Surrogate-model predictions (not simulated directly)

formula, symmetry, system, method, result
Ba2MoO4, Pbca, -, ML-r2SCAN+U, maximum spin moment within an atomic sphere 1.01 μB
LuTa3O9, P21/m, interstitial Cu, "ML-r2SCAN, against HSE06's band edges", "trap depth of the deepest defect level, relative to the nearest band edge 1.74 eV"
SrAl2SiO6, C2/c, -, ML-DFT (r2SCAN), estimated derivative of the smallest direct gap with respect to ln V -2.82 eV
alpha-KAlH4, -, -, ML-DFT (r2SCAN), second-order elastic constant C11 21 GPa
Rb2SeBr6, Fm-3m, -, ML-r2SCAN+rVV10, energy separation between the two lowest conduction bands 1.39 eV
Au3Sr2UO6, C2/m, -, ML-r2SCAN+rVV10 shifted to the HSE06 gap, energy at which direct absorption first reaches 1 per micrometre 2.99 eV
YAgZn5, P4/mmm, -, ML-DFT (r2SCAN), Debye temperature 281 K
Ba2Tl4Cd2Te5S, Cc, -, ML-r2SCAN+rVV10, lower limit of lattice thermal conductivity 0.264 W/mK
fluorite-type DyH2, -, -, ML-DFT (r2SCAN), wavelength of the reflectance dip 670 nm
Cr5Ir4Zn, P2/m, -, ML-DFT (r2SCAN), total DOS at the Fermi energy calculated with SOC 0.77 per eV per atom
Zr6ClN, R3m, -, ML-DFT (r2SCAN), sound velocity v_T (shear mode) 2.76 km s⁻¹
Mg2As3P14S10, C2/c, -, ML-r2SCAN and r2SCAN+rVV10, ionic part of the relative permittivity 1.05
Y2Ru2CP2, C2/m, -, ML-DFT (r2SCAN), abs((N_↑ − N_↓)/(N_↑ + N_↓)) at E_F 3.4 %
NaBa3MoO6, C2/c, -, ML-r2SCAN+U, E(VB) − E(VB−1) in the spin channel of the valence-band maximum 0.001 eV
Y6Fe3Ni, P-6m2, -, ML-DFT (r2SCAN), sound velocity v_T (shear mode) 1.93 km s⁻¹
Na5Sn3Ge2As2P3, P63mc, -, ML-r2SCAN and r2SCAN+rVV10, highest polar longitudinal optical phonon frequency 360 cm⁻¹